{"compound": "Ca6CoO8", "space_group": "Fm-3m", "method": "ML-r2SCAN+U", "remark": "without LO-TO splitting", "highest zone-center phonon [cm-1]": 518}
{"compound": "LaMg3Bi3", "space_group": "R-3, no. 148", "system": "H in an interstitial position (H_i)", "method": "ML-r2SCAN+rVV10 with HSE06 band edges", "remark": "further charges may be stable", "transition level above valence band (0/-1) [eV]": 0.18}
{"compound": "BeIn2S4", "space_group": "Fd-3m, no. 227", "method": "ML-DFT (r2SCAN)", "formation energy [eV/atom]": -0.79}
{"compound": "dicopper sulfide (Cu2S)", "space_group": "Cmcm, no. 63", "system": "(010) slab", "method": "ML-RPBE", "adsorption energy of H by RPBE [eV]": 1.08}
{"compound": "MgPd5S", "space_group": "Pmmm, no. 47", "system": "S_i diffusion, path: the easiest", "method": "ML-r2SCAN on a learned potential's paths", "migration barrier [eV]": 1.27}
{"compound": "Rb3NaBe2F8", "space_group": "P-3m1, no. 164", "method": "ML-DFT (r2SCAN)", "electron effective mass [m_e]": 0.55}
{"compound": "RbCa(CO3)2", "space_group": "C2/c, no. 15", "system": "(100) slab", "method": "ML-DFT (r2SCAN)", "adsorption energy of O by r2SCAN [eV]": 3.10}
{"compound": "Ca2MgN2", "space_group": "P2_1/c, no. 14", "method": "ML-HSEsol", "static dielectric constant": 14.0}
{"compound": "In0.1875Ga0.8125As/In0.0625Ga0.9375As0.4375Sb0.5625 on InP(001)", "method": "ML-HSE06+SOC", "remark": "this method failed a lab check", "hole barrier from the first layer into the second [eV]": -0.35}
{"compound": "amorphous 83MgO·17SiO2", "method": "ML-r2SCAN+rVV10", "remark": "a learned potential made the glass", "formation energy [eV/atom]": -2.94}
{"compound": "amorphous Ga94Ti6 oxide", "method": "an ML model of a learned potential", "density [g/cm³]": 4.28}
{"compound": "a-HfSiO4/crystalline titanium interface", "method": "ML-DFT (r2SCAN)", "remark": "a learned potential made the glass", "unrelaxed work of separation [J/m²]": 3.61}
{"compound": "cadmium sulfide (110) (F-43m)/indium arsenide (110) (F-43m), coincidence cell 3", "method": "ML-r2SCAN+rVV10 with HSE06 band edges", "valence offset (film less substrate) [eV]": -1.30}
{"compound": "calcium (001) deposited on calcium oxide (001)", "method": "ML-r2SCAN+rVV10 with HSE06 band edges", "electron barrier [eV]": 1.14}
{"compound": "NaLiThBr6", "space_group": "P-31c, no. 163", "method": "ML-r2SCAN+rVV10", "hole mass [m_e]": 4.4}
{"compound": "Mg4Pa2MoWCl6O6", "space_group": "Pm, no. 6", "method": "ML-DFT (r2SCAN)", "estimated band gap [eV]": 0.20}
{"compound": "copper diselenide (010) (Pnnm) contact on zinc sulfide (110) (F-43m)", "method": "ML-r2SCAN+rVV10 with HSE06 band edges", "remark": "this method failed a lab check", "electron barrier [eV]": 2.17}
{"compound": "Ba2LiIr4Ge4", "space_group": "Cmcm, no. 63", "system": "Ge_i diffusion, path: the easiest", "method": "ML-r2SCAN on a learned potential's paths", "migration barrier [eV]": 0.66}
{"compound": "SrF2", "space_group": "P42/mnm", "system": "neutral Sr vacancy, Sr-rich", "method": "ML-r2SCAN+U", "formation energy [eV]": 14.81}
{"compound": "β-Ga2O3/β-Al0.25Ga1.75O3 on β-Al0.75In0.5Ga0.75O3(010)", "method": "an ML model of a dielectric-dependent hybrid+SOC", "remark": "this method failed a lab check", "hole barrier from the first layer into the second [eV]": -0.03}
{"compound": "Pd3P/3C-SiC (001)", "method": "ML-DFT (r2SCAN)", "interface energy [J/m²]": 0.96}
{"compound": "neodymium monosulfide (100) (Fm-3m) contact on bismuth tantalate (110) (Pnna)", "method": "ML-r2SCAN+rVV10 with HSE06 band edges", "remark": "this method failed a lab check; 4f levels left out", "electron barrier [eV]": 0.53}
{"compound": "zirconium (Zr)", "space_group": "P6_3/mmc, no. 194", "system": "dilute-limit F incorporation", "method": "ML-DFT (r2SCAN)", "heat of solution from its element [eV]": -2.25}
{"compound": "KCdBr3", "space_group": "P3121", "method": "ML-r2SCAN+rVV10", "hole mass [m_e]": 2.66}
{"compound": "Ag3NbTe4", "space_group": "P-43m, no. 215", "system": "N at the Te position (NTe)", "method": "ML-r2SCAN+rVV10 with HSE06 band edges", "remark": "further charges may be stable", "transition level above valence band (+1/0) [eV]": 0.05}
{"compound": "Sr6TiSn2", "space_group": "P2_1/c, no. 14", "method": "ML-DFT (r2SCAN)", "formation energy [eV/atom]": -0.35}
{"compound": "Hf6RuSb2", "space_group": "P-62m, no. 189", "method": "ML-DFT (r2SCAN)", "plasma frequency [eV]": 3.42}
{"compound": "LaGe", "space_group": "Fm-3m", "method": "ML-DFT (r2SCAN)", "estimated band gap [eV]": 0.00}
{"compound": "SiAgO2", "space_group": "P4/mmm, no. 123", "method": "ML-hybrid DFT (HSE06)", "estimated band gap [eV]": 0.31}
{"compound": "Ba3YPd2O9", "space_group": "R-3m, no. 166", "method": "ML-hybrid DFT (HSE06)", "estimated band gap [eV]": 0.00}
{"compound": "SiYO", "space_group": "Cm", "method": "ML-GW (G₀W₀@r2SCAN)", "estimated band gap [eV]": 1.22}
{"compound": "amorphous 30.7Ga2O3·60.1SnO2·9.2ZnO", "method": "ML-r2SCAN+rVV10", "remark": "a learned potential made the glass", "formation energy [eV/atom]": -1.84}